Estimates, from a fitted model

For each compound: ML-estimated fundamental band gap [eV]; ML-estimated atomic volume [Å³]
DyFO: 6.8, 13.2
RbSc0.92Fe0.08Se2O6: 3.4, 16.3
SrMg2N1.25P0.75: 2.0, 17.2
LaNaP4O12: 7.8, 13.2
AgHo7S11: 2.3, 22
MnBaSeO (No. 63): 2.1, 23
Cu1.8S0.92O0.08: 2.1, 15.1
Hf6SrN8 (No. 44): 2.0, 12.9